Calculated results with some random noise added

## alpha-quartz O2Si, magnesium on the silicon site neighboring magnesium on the silicon site (MgSi–MgSi)
approximate DFT-HSE06 results
remark: Mg_Si–Mg_Si(-3) may not be converged; Mg_Si–Mg_Si(-4) may not be converged; Mg_Si–Mg_Si can rearrange into a lower defect
(-3/-4) defect level above the top of the valence band: 4.6 eV